Estimated by a model fitted to DFT

Compound	Case	Functional	Remark	Result
monoclinic HfO2	Br on O's site next to Se on O's site	surrogate HSE06	shallow levels aren't counted	E_C − ε(+5/+3) 4.71 eV
zircon-type HfSiO4	Te-on-O substitution paired with the Hf monovacancy at nearest-neighbour distance	estimated HSE06	shallow levels aren't counted	transition level below conduction band (+2/0) 5.27 eV